Learned estimates of DFT results for known or invented materials (not simulated directly).

- tungsten digermanide contact to SiGe(110): ML-r2SCAN with HSE06 band edges (remark: this method failed a lab check) electron barrier 0.7 eV
- ScPt3 contact to diamond(001): ML-r2SCAN with HSE06 band edges (remark: this method failed a lab check) electron barrier 4.4 eV